Estimated by a model fitted to DFT

Crystal; Symmetry; Case; Theory; E_b (E_F = E_v + E_g/2, positive means attraction) [eV]
3C-SiC; F-43m; Cl on Si's site next to Sb on Si's site; ML-predicted DFT-HSE06; -0.09